ML-r2SCAN+rVV10 gives K$_2$CrHg$_4$Se$_2$Cl$_{10}$ [R3m] a mean sound speed of 1.41 km/s.

ML-r2SCAN gives SrAu$_{10}$Bi [Pmmm] a mean sound speed of 1.35 km/s.

ML-r2SCAN gives Ce$_5$AmN$_6$ [C2/m] a mean sound speed of 3.33 km/s.

ML-r2SCAN+U predicts that Ca$_{11}$Ti$_3$Zn$_3$FeCu$_3$O$_{40}$ [R3c] has a mean sound speed of 3.95 km/s.

ML-r2SCAN predicts that YTc$_2$Ge$_2$ [C2] has a mean sound speed of 2.84 km/s.

ML-r2SCAN+U gives Ra$_4$Nb$_3$VO$_{12}$ [Im$\bar{3}$m] a mean sound speed of 3.79 km/s.

ML-r2SCAN predicts that CaNi$_3$RhAu$_{12}$ [R$\bar{3}$m] has a mean sound speed of 1.56 km/s.

ML-r2SCAN gives Bi₂CrTeO₈ [Cmmm] a mean sound speed of 3.12 km/s.

ML-r2SCAN gives La$_8$HfAl$_3$Ir$_8$ [P$\bar{1}$] a mean sound speed of 1.77 km/s.

ML-r2SCAN predicts that RbBa$_3$TaO$_6$ [R$\bar{3}$c] has a mean sound speed of 2.66 km/s.

ML-r2SCAN predicts that LaRhP [I4$_1$md] has a mean sound speed of 2.61 km/s.

ML-r2SCAN+rVV10 gives BaPO$_2$ [R$\bar{3}$m] a mean sound speed of 2.46 km/s.